A fitted model's guesses for known or invented materials (not simulated directly).

We ran ML-r2SCAN on GaKAsH (No. 156) and found that its electron band mass is 0.130 m_e.